{"compound": "rubidium metaborate", "space_group": "No. 15", "system": "(110) face, from the bulk band edges", "method": "ML-HSE06", "ionization potential [eV]": 5.01}
{"compound": "TaLaO4", "space_group": "No. 141", "system": "(110) face, from the bulk band edges", "method": "ML-HSE06", "ionization potential [eV]": 8.18}
{"compound": "Si2GeC3", "space_group": "No. 2", "system": "(112) face, from the bulk band edges", "method": "ML-r²SCAN", "ionization potential [eV]": 5.87}
{"compound": "Hf3Zn3P4N2", "space_group": "No. 2", "system": "(10-1) face, from the bulk band edges", "method": "ML-r²SCAN", "ionization potential [eV]": 4.61}
{"compound": "LaMg3As3", "space_group": "No. 194", "system": "(10-10) face, from the bulk band edges", "method": "ML-r²SCAN+rVV10", "ionization potential [eV]": 4.37}
{"compound": "SrIrTeO6", "space_group": "P312", "system": "(0001) surface, from the bulk band edges", "method": "ML-HSE06", "ionization potential [eV]": 4.04}
{"compound": "Si2As2O7", "space_group": "No. 5", "system": "(10-1) face, from the bulk band edges", "method": "ML-r²SCAN", "ionization potential [eV]": 7.62}
{"compound": "Cu2HgPbS4", "space_group": "No. 31", "system": "(110) face, from the bulk band edges", "method": "ML-r²SCAN", "ionization potential [eV]": 5.03}